an AlIn electrode on HfO2 was studied in ML-r²SCAN (remark: a learned potential made the glass), where its unrelaxed work of separation equals 1.37 J/m².

Sb vacancy hopping in La3GaSb4 (P-43m, cubic) (ion charge: -3, path: the easiest) was studied in ML-r2SCAN+rVV10 on a learned potential's paths, where its migration barrier equals 1.00 eV.